Compound	Method	Interfacial energy per unit area (γ_int) [J m⁻²]
ScNi2Ga on GaP(110)	ML-r²SCAN	0.13
W/CdSe(10-10) interface	ML-r²SCAN	1.80
Ag/GaN(0001) interface	ML-r²SCAN	1.65
ScAs/CdTe(110) interface	ML-r²SCAN	0.43